Ag1 Ce1 Ga9 Mn1 (space group P2) by ML-r2SCAN -> reflectivity for light of wavelength 650 nm 65.1 %
N2 Ra1 Th1 (space group R-3m) by ML-r²SCAN+SOC -> CB spin splitting 0.0 meV
Dy2 Pb1 Pd2 (space group P4/mbm) by ML-r2SCAN -> longitudinal elastic wave velocity (v<sub>l</sub>) 3.50 km/s
Ba1 F7 Tl1 V1 (space group P4/mmm) by ML-r²SCAN shifted to the HSE06 gap -> real part of the complex refractive index at 589 nm 1.63
C<sub>9</sub>H<sub>12</sub>N<sub>6</sub>OSe (space group P-1) by ML-r²SCAN+SOC -> hole-band spin splitting 0.00 meV
Ca6 Ir5 Mn1 (space group Cmmm) by ML-r2SCAN -> absorptive part ε<sub>2</sub> of the complex permittivity for 633 nm light 13.6
Ag1 Cu1 Ga1 In1 Te4 (space group I-4) by ML-r²SCAN+rVV10 -> predicted hydrostatic deformation potential of the gap (dE_g/dlnV) -3.64 eV
Hf1 Nb4 Ta3 (space group P4/mmm) by ML-r2SCAN -> volume-specific absorption cross-section σ<sub>abs</sub>/V of a small sphere in H₂O (700–1350 nm) 3.40 μm²/μm³